Machine-learning estimates, not calculations

1. Pbam Bi2Al4O9(010) on P63/mmc LiNbO2(0001): ML-r²SCAN+rVV10 work of separation per unit area 0.75 J m-2
2. Mo2C(010) (Pbcn)/Os(0001) (P63/mmc) interface: ML-r²SCAN+rVV10 work of separation per unit area 5.37 J m-2
3. Mo2C(101) (Pbcn)/MoC(10-10) (P-6m2) interface: ML-r²SCAN+rVV10 work of separation per unit area 5.14 J m-2
4. I4/m Ti4O5(101) on R-3m NaYS2(0001): ML-r²SCAN+rVV10 (remark: this method failed a lab check: work of separation) work of separation per unit area 1.04 J m-2
5. Cmcm Ca3VN3(010) on Fm-3m Rb2Se(111): ML-r²SCAN+rVV10 work of separation per unit area 0.42 J m-2
6. AgMg(110)/TiSi(001) (FeB type) interface: ML-r²SCAN+rVV10 (remark: this method has passed no lab check, and failed one on pairs that react) interface separation energy 1.9 J m-2
7. V2GaC(0001) (P63/mmc)/SiO2(101) (P41212) interface: ML-r²SCAN+rVV10 (remark: this method failed a lab check: work of separation) work of separation per unit area 3.18 J m-2
8. P63/mmc Hf(10-10) on R-3m CdCN2(01-12): ML-r²SCAN+rVV10 (remark: this method failed a lab check: work of separation) work of separation per unit area 2.72 J m-2
9. Gd2BiO2(103) (I4/mmm)/V(100) (Im-3m) interface: ML-r²SCAN+rVV10 work of separation per unit area 2.63 J m-2
10. Al(111) (Fm-3m)/BaNbO3(100) (Pm-3m) interface: ML-r²SCAN+rVV10 work of separation per unit area 1.45 J m-2
11. HfB12(110) (Fm-3m)/Pt(111) (Fm-3m) interface: ML-r²SCAN+rVV10 work of separation per unit area 5.05 J m-2
12. TaN(10-10) (P-62m)/Cr2O3(01-12) (R-3c) interface: ML-r²SCAN+rVV10 (remark: this method failed a lab check: work of separation) work of separation per unit area 2.61 J m-2